Machine-learning estimates, not calculations

Pm-3m SmRh(100) on Pnma CaSnO3(010) | estimated r2SCAN+rVV10 (remark: this method failed a lab check: work of separation) | work of separation W_sep 3.3 J/m²
R-3 Ba2BiSbO6(0001) on R-3m CsICl2(11-20) | estimated r2SCAN+rVV10 | work of separation W_sep 0.34 J/m²
Ag (111) [Fm-3m]/LaMg3 (111) [Fm-3m] junction | estimated r2SCAN+rVV10 | work of separation W_sep 1.96 J/m²
MgSb2O6 (001) [P4_2/mnm]/KLaTe2 (10-14) [R-3m] junction | estimated r2SCAN+rVV10 | work of separation W_sep 1.67 J/m²
P21/m TaS3(10-2) on Pm-3m Ni3Si(110) | estimated r2SCAN+rVV10 | work of separation W_sep 2.2 J/m²
Ag2BaSnS4 (100) [I222]/BeTe (111)A [F-43m] junction | estimated r2SCAN+rVV10 | work of separation W_sep 0.84 J/m²
F-43m GaN(111)A on P-3m1 CaMg2N2(0001) | estimated r2SCAN+rVV10 | work of separation W_sep 2.21 J/m²
P63/mmc NiAs(10-10) on P42/nmc ZrO2(001) | estimated r2SCAN+rVV10 (remark: this method failed a lab check: work of separation) | work of separation W_sep 0.37 J/m²
Fe (111) [Im-3m]/Ir (111) [Fm-3m] junction | estimated r2SCAN+rVV10 | work of separation W_sep 4.59 J/m²
ScPt3 (110) [Pm-3m]/YNiBi (110) [F-43m] junction | estimated r2SCAN+rVV10 (remark: this method failed a lab check: work of separation) | work of separation W_sep 3.14 J/m²
PtGe (011) [Pnma]/Zr5Te6 (10-10) [P-3m1] junction | estimated r2SCAN+rVV10 | work of separation W_sep 1.15 J/m²
Mo3Ga (100) [Pm-3n]/CaO (100) [Fm-3m] junction | estimated r2SCAN+rVV10 (remark: this method failed a lab check: work of separation) | work of separation W_sep 1.67 J/m²
Pbam Ru5Si3(100) on Cmcm CaAg(010) | estimated r2SCAN+rVV10 | work of separation W_sep 2.83 J/m²
Pt (110) [Fm-3m]/SrZnF4 (112) [I4_1/a] junction | estimated r2SCAN+rVV10 (remark: this method failed a lab check: work of separation) | work of separation W_sep 0.81 J/m²
YZn (111) [Pm-3m]/LiPd (10-10) [P-6m2] junction | estimated r2SCAN+rVV10 | work of separation W_sep 3.08 J/m²
FePd (101) [P4/mmm]/Pd3Te2 (010) [Cmcm] junction | estimated r2SCAN+rVV10 | work of separation W_sep 2.31 J/m²
VTc (110) [Pm-3m]/Nb3B4 (001) [Immm] junction | estimated r2SCAN+rVV10 | work of separation W_sep 4.74 J/m²
ZrPtGe (100) [Pnma]/Ca2SnO4 (010) [Pbam] junction | estimated r2SCAN+rVV10 (remark: this method failed a lab check: work of separation) | work of separation W_sep 3.64 J/m²
BaHCl (001) [P4/nmm]/ZnRh2O4 (100) [Fd-3m] junction | estimated r2SCAN+rVV10 | work of separation W_sep 1.1 J/m²
P63/mmc AuSn(10-11) on I4/mmm SnF4(001) | estimated r2SCAN+rVV10 (remark: this method failed a lab check: work of separation) | work of separation W_sep 0.41 J/m²
TaAs (001) [I4_1md]/CdS (11-20) [P6_3mc] junction | estimated r2SCAN+rVV10 (remark: this method failed a lab check: work of separation) | work of separation W_sep 1.99 J/m²
LaAlO3 (100) [Pm-3m]/MgTe (11-20) [P6_3mc] junction | estimated r2SCAN+rVV10 | work of separation W_sep 0.95 J/m²
CdSnP2 (100) [I-42d]/LaOCl (001) [P4/nmm] junction | estimated r2SCAN+rVV10 | work of separation W_sep 0.42 J/m²
Mo (111) [Im-3m]/Hf5Ge3 (10-11) [P6_3/mcm] junction | estimated r2SCAN+rVV10 | work of separation W_sep 4.1 J/m²
I4/mmm TaNi2(112) on C2/m TaTe2(20-1) | estimated r2SCAN+rVV10 | work of separation W_sep 1.68 J/m²
NbN (10-10) [P-6m2]/HfB2 (10-11) [P6/mmm] junction | estimated r2SCAN+rVV10 | work of separation W_sep 3.02 J/m²
LaPt2 (110) [Fd-3m]/LuIr2 (110) [Fd-3m] junction | estimated r2SCAN+rVV10 | work of separation W_sep 4.25 J/m²
MnBi (10-10) [P6_3/mmc]/KLaTe2 (01-12) [R-3m] junction | estimated r2SCAN+rVV10 (remark: this method failed a lab check: work of separation) | work of separation W_sep 0.5 J/m²
SrMg (110) [Pm-3m]/PtTe2 (0001) [P-3m1] junction | estimated r2SCAN+rVV10 | work of separation W_sep 1.34 J/m²
Nd (0001) [P6_3/mmc]/NiSi (001) [Pnma] junction | estimated r2SCAN+rVV10 | work of separation W_sep 3.2 J/m²
ThIr5 (10-10) [P6/mmm]/TaON (111) [P2_1/c] junction | estimated r2SCAN+rVV10 (remark: this method failed a lab check: work of separation) | work of separation W_sep 2.46 J/m²
Ag (100) [Fm-3m]/SrSe (100) [Fm-3m] junction | estimated r2SCAN+rVV10 (remark: this method failed a lab check: work of separation) | work of separation W_sep 0.74 J/m²